Compound & Space group & Case & Method & Remark & Result \\
\hline
amorphous Zr92Zn8 oxide & - & - & ML-DFT-r2SCAN & a learned potential made the glass & static relative permittivity 23.8 \\
Cu2CoScO5 & Cc & at 300 K & ML-r2SCAN+U & - & isotopically pure lattice thermal conductivity 5.6 W/m·K \\
amorphous Si–Y–O–N (24.4 at.% Si, 17.7 at.% Y, 23.2 at.% O and 34.8 at.% N) & - & - & ML-r2SCAN+rVV10 & a learned potential made the glass & mass per unit volume 4.02 g/cm^3 \\
Zr & P63/mmc & isolated V solute atom & ML-DFT-r2SCAN & - & solution enthalpy referenced to the pure solute element 0.63 eV \\
Ti3WN6 & Cmc21 & (311) surface & ML-RPBE & - & CO adsorption energy (RPBE) -0.66 eV \\
TbSn3Bi5 & P4/nmm & - & ML-DFT-PBEsol & - & bulk modulus B_0 46.6 GPa \\
LaTi3In3Bi2O15 & P-1 & - & ML-DFT-r2SCAN & - & ΔE_f -2.50 eV per atom \\
Si3N2O & Pc & - & ML-r2SCAN+U & without LO-TO splitting & highest-frequency Γ mode without LO–TO splitting 969 cm⁻¹ \\
ordered ZnSe0.25S0.75 & P-43m & Va(S) & ML-DD-RSH-CAM & further charges may be stable & E(0/-1) - E_VBM 3.19 eV \\
Sr4FeAsO8 & Cmmm & (100) surface & ML-r2SCAN+U & - & VBM depth below vacuum 3.57 eV \\
Sc2(TeO3)3·3H2O & R3c & - & ML-DFT-r2SCAN & - & ΔE_f -1.65 eV per atom \\
VCr3B8 & Cm & paired V-on-Cr and Cr-on-V antisites, charge: 0 & ML-DFT-r2SCAN & - & energy cost of swapping two nearby atoms 0.08 eV \\